Surrogate-model predictions for real and hypothetical materials (not first-principles results).

compound  space group  method  elastic constant (C12) [GPa]
Al4 Li5 Y2  #115  ML-r²SCAN  25
Sr2PdGa2  C2/c  ML-r²SCAN  32
RuP4 (ruthenium tetraphosphide)  #92  ML-r²SCAN  88
Cu1 Se2 Ta1  #166  ML-r²SCAN  43
Fe7 Nd2 P3 Pt1 Rh1  #38  ML-r²SCAN  101
As14 Ni7 Rh1 Ru7 Ti1  #123  ML-r²SCAN  124
Ba5 Ge3  #140  ML-r²SCAN  16
Y2BeGe4  Amm2  ML-r²SCAN  53
BaAuAgAl5  Imm2  ML-r²SCAN  49
Ru3VMo  P21/m  ML-r²SCAN  197
Ba1 N1 Na1 Nb2 O5  #8  ML-r²SCAN  80
As12 In1 Ir4  #204  ML-r2SCAN+rVV10  76
N1 Si7  #6  ML-r2SCAN+rVV10  57
O6 Pd3 Ru1  #65  ML-r²SCAN  171
Ba1 Mo2 O6  #19  ML-r²SCAN  63
Li3 Sb2 Tb1  #164  ML-r²SCAN  21
Cu4 Nb1 Ru5  #123  ML-r²SCAN  185
Al1 F16 Ni18  #111  ML-r²SCAN  58
Ca3 O6 Zr2  #139  ML-r²SCAN  95
Ge3 Mo1 N4  #160  ML-r²SCAN  85
Cd3 Er1 Ir1 Pd5  #62  ML-r²SCAN  113
SrRu3In2  P6/mmm  ML-r²SCAN  88
Al2 Ga1 Ru1 Sc3  #129  ML-r²SCAN  60
Co4 La1 Si4  #87  ML-r²SCAN  113